Hf3AsSe2 in P4/mmm | ML-r2SCAN+rVV10 | predicted band gap 0.00 eV
Sc2Ni12Ge7 in P-6 | ML-r2SCAN | predicted band gap 0.00 eV
Ca3Ir2Ga2 in No. 57 | ML-r2SCAN | predicted band gap 0.00 eV
Yb3Sc10Al3Ni3Mo2 in No. 12 | ML-r2SCAN | predicted band gap 0.00 eV
PdAu2Sb6 in No. 162 | ML-r2SCAN+rVV10 | predicted band gap 0.00 eV
LiGaSiS4 in Imma | ML-r2SCAN+rVV10 | predicted band gap 0.85 eV
Cu2CdSiTe2S2 in No. 5 | ML-r2SCANh | predicted band gap 1.63 eV
Sr2BaTi3Si3 in No. 193 | ML-r2SCAN | predicted band gap 0.00 eV
Lu6Si10O29 in No. 2 | ML-r2SCAN | predicted band gap 5.28 eV
Cs2PbZnO4 in No. 82 | ML-r2SCAN | predicted band gap 1.40 eV
Sb5Ge4 in No. 12 | ML-r2SCAN | predicted band gap 0.00 eV
Li4MnCr3(PO4)4 in No. 6 | ML-r2SCAN+U | predicted band gap 1.67 eV